BaMnSnSe4 (Fdd2), (010) surface, from the bulk band edges by ML-r2SCAN+rVV10 → ionization energy 5.85 eV
Si3Te71Se26 glass by ML-r2SCAN with HSE06's shift (remark: a learned potential made the glass; this method failed a lab check) → predicted Tauc gap 0.61 eV
Al0.8125In0.1875As/InP heterojunction, coherently strained to (001)-oriented GaAs by ML-HSE06+SOC (remark: this method failed a lab check) → electron barrier from the first layer into the second -0.36 eV
ZnGa6Hg4Se11 (Cc), (010) surface by ML-r2SCAN+rVV10 → ionization energy 5.62 eV
Si0.89Zr0.11O1.021N0.653 glass by ML-r2SCAN+rVV10 (remark: a learned potential made the glass) → formation energy -2.19 eV/atom
PtKPS4 (I4/mcm, tetragonal) by ML-HSE06 → predicted band gap 2.73 eV
Cs2BaAs2 (P2_1/c, monoclinic), As-site Se by ML-r2SCAN+rVV10 with HSE06 band edges (remark: further charges may be stable) → transition level above valence band (0/-1) 0.69 eV
31.6Al2O3–44.7TiO2–23.7ZrO2 glass (mol%) by ML-r2SCAN+rVV10 (remark: a learned potential made the glass) → Young's modulus 142 GPa
ordered MgSe0.2S0.8 (I4/mmm, tetragonal), S vacancy defect, growth conditions most conducive to defect formation by ML-r2SCAN+rVV10 with HSE06 band edges (remark: further charges may be stable) → formation energy with Fermi level in mid gap 0.18 eV
NiAl(110) coating on LaGaO3(120) by ML-r2SCAN+rVV10 with HSE06 band edges → electron barrier 2.13 eV
disodium rhodizonate (NaC3O3) by ML-r2SCAN → mean electron mass 3.2 m_e
a-SiO2/(Sr,Bi)Ox/a-HfO2 (Sr:Bi = 75:25 in the interlayer) by ML-r2SCAN (remark: a learned potential made the glass; this method failed a lab check; the HfO2 is largely crystalline) → threshold shift -1.141 V